(ZnO)₀.₅₅(HfO₂)₀.₃₄(SnO₂)₀.₁₁ glass was studied in ML-r2SCAN+rVV10 (remark: a learned potential made the glass), where its volumetric mass density equals 7.34 g/cm^3.
Fe₄₄Si₃₃Te₂₃ glass was studied in ML-r2SCAN with HSE06's shift (remark: a learned potential made the glass; this method failed a lab check), where its estimated Tauc gap equals 1.94 eV.
The (130) surface plane of Ba₈As₄S₃ [C2/m, #12] was studied in ML-r²SCAN, where its surface energy σ equals 0.45 J/m².
Within ML-r2SCAN+rVV10, a Ca(111)/MgTiO₃(0001) stack (remark: this method failed a lab check) is found to have a work of separation of 2.05 J/m².
A tellurium self-interstitial in Mg₃Hg₈Te₄Se₇ [Fd3̄m, #227] (in the growth limit that most favours this defect) was studied in ML-r2SCAN+rVV10 with HSE06 band edges (remark: further charges may be stable), where its formation energy (EF = Eg/2) equals 1.28 eV.
Within ML-r2SCAN with HSE06's shift, (SiO₂)₀.₅₃₄(TiO₂)₀.₃₃(Nb₂O₅)₀.₁₃₆ glass (remark: a learned potential made the glass; this method failed a lab check) is found to have an estimated Tauc gap of 4.50 eV.
Within ML-r2SCAN and r2SCAN+rVV10, Ga4SnAs2Te [I-42m] is found to have an optical dielectric constant of 14.0.
The Pb_Ca + Ca_Pb antisite pair in CaPbAc₂O₆ [P2₁/c, #14] (charge: 0) was studied in ML-r²SCAN, where its formation energy of a close antisite pair equals 0.94 eV.
Zirconium dissolved at low concentration in Au was studied in ML-r²SCAN, where its dissolution energy from the elemental solute equals -1.84 eV.
Within ML-r2SCANh, TiNbVO₆ [Cm, #8] is found to have a static k value of 32.1.
Within ML-HSE, Mg₃Pa₂Ni₄O₁₂ [Pmmn, #59] is found to have an estimated bandgap of 3.97 eV.
the junction between Ba₀.₅Sr₀.₅TiO₃ and AgNbO₃, pseudomorphic on YAl₀.₂₅Lu₀.₇₅O₃(001) was studied in an ML model of a dielectric-dependent hybrid + SOC (remark: this method failed a lab check), where its conduction-band offset (AgNbO₃ minus Ba₀.₅Sr₀.₅TiO₃) equals -0.53 eV.